| Compound | Symmetry | Case | Theory | Remark | Result |
|---|---|---|---|---|---|
| amorphous Ir66Se34 oxide | - | - | ML-r2SCAN+rVV10 | a learned potential made the glass | formation energy -1.2 eV/atom |
| YMg3MoN5 | P4mm | - | ML-DFT (r2SCAN) | - | formation energy -1.0 eV/atom |
| C₆H₄BrClO | P2₁/c, #14 | - | ML-r2SCAN, quasi-harmonic to first order | - | mean linear thermal expansion at 300 K by r2SCAN 23 10⁻⁶/K |
| AlGa₂AsP₃H₃ | Cmc2₁, #36 | - | ML-HSEsol | without LO-TO splitting | highest zone-center phonon frequency 2385 cm-1 |
| Zr₅Ge₄ (10-12) | P6₃/mcm, #193 | - | ML-DFT (r2SCAN) | - | work function 3.7 eV |
| ScHf(CN2)2N | P1 | - | ML-r2SCAN+rVV10 | - | bulk modulus 110 GPa |
| MgZn | Cmcm | - | ML-DFT (r2SCAN) | - | phonon-limited resistivity at 300 K 8 μΩ cm |
| TiB/O-terminated diamond(111) | - | - | ML-r2SCAN with HSE06 band edges | this method failed a lab check | electron barrier 3.2 eV |
| GaZn₆Pt | P4/mmm, #123 | - | ML-DFT (r2SCAN) | - | predicted band gap 0.0 eV |
| amorphous SiScON (32.9 at.% Si, 2.1 at.% Sc, 57.2 at.% O and 7.8 at.% N) | - | - | ML-DFT (r2SCAN) | a learned potential made the glass | formation energy -2.7 eV/atom |
| AcIrPb | P-62m | (30-32) surface | ML-RPBE | - | adsorption energy of COOH by RPBE -1.4 eV |
| LaPdCuAu | R3m | - | ML-DFT (r2SCAN) | - | plasma frequency 4.3 eV |